Approximate values: calculated results with some random noise added.

The predicted binding energy (positive if they attract) (between neutral defects) for La on Ca's site next to Y on Ca's site in CaF2 (Fm-3m) (remark: the host may rearrange around La_Ca–Y_Ca(0)), using approximate HSE06, is about 0.88 eV.
The approximate HSE06 result for the binding energy (positive if they attract) (between neutral defects) of Al at the Ga position next to Zn on the Ga site in InGaZnO4 (indium gallium zinc oxide) (P2/m, modeled as an ordered alloy) is 0.81 eV.
For Mg at the Ga position next to a Ga interstitial in hexagonal GaN (remark: Mg_Ga–Ga_i(+2) has rearranged away from the named sites), the binding energy (positive if they attract) (between neutral defects) expected from approximate HSE06 is about 4.35 eV.
We report the approximate HSE06 binding energy (positive if they attract) (between neutral defects) for Ga on As's site next to Te on As's site in zinc-blende GaAs (F-43m) as about 1.48 eV.
Turning to In at the Zn position next to Si at the Zn position in wurtzite ZnO, the approximate HSE06 binding energy (positive if they attract) (between neutral defects) amounts to about -1.6 eV.
Going by approximate HSE06, the binding energy (positive if they attract) (between neutral defects) for Al at the Si position next to the H interstitial in zircon (ZrSiO4) should be 6.46 eV.
For the binding energy (positive if they attract) (between neutral defects) of an oxygen divacancy in hexagonal GeO2, approximate HSE06 yields 0.0 eV.
Checked the approximate HSE06 binding energy (positive if they attract) (between neutral defects) for Si at the As position next to Sn at the Ga position in zinc-blende GaAs (F-43m) and got 2.14 eV.
Our approximate HSE06 estimate of the binding energy (positive if they attract) (between neutral defects) for Ga on the Zn site next to an O interstitial in InGaZnO4 (indium gallium zinc oxide) (P2/m, modeled as an ordered alloy) is 0.37 eV.
Checked the approximate HSE06 binding energy (positive if they attract) (between neutral defects) for Mg at the Hf position next to an O monovacancy in ordered Hf0.5Zr0.5O2 (Pc, modeled as an ordered alloy) (remark: the host may rearrange around Mg_Hf(0)) and got 7.30 eV.
Applied to the vacancy next to the O interstitial in diamond-cubic Ge (Fd-3m), approximate HSE06 gives the binding energy (positive if they attract) (between neutral defects) as 1.83 eV.
The approximate HSE06 value of the binding energy (positive if they attract) (between neutral defects) for a Ge-vacancy complex in diamond (C) is about 6.31 eV.
In the case of an Au-vacancy complex in diamond cubic Si (Fd-3m), the binding energy (positive if they attract) (between neutral defects) from approximate HSE06 is 3.52 eV.
For Au on a lattice site next to B on a lattice site in c-Si, we find the approximate HSE06 binding energy (positive if they attract) (between neutral defects) to be 0.42 eV.
Within approximate HSE06, the binding energy (positive if they attract) (between neutral defects) for Na on Cd's site next to interstitial H in zinc-blende CdTe (F-43m) comes to about 1.9 eV.
Density functional theory with approximate HSE06 puts the binding energy (positive if they attract) (between neutral defects) for Mg at the Al position next to an Al monovacancy in rhombohedral AlLaO3 (R-3c) (remark: the host may rearrange around Mg_Al–v_Al(0)) at 1.65 eV.
With the approximate HSE06 functional, the binding energy (positive if they attract) (between neutral defects) for Ge at the Zr position next to Nb at the Zr position in m-ZrO2 works out to about 0.3 eV.
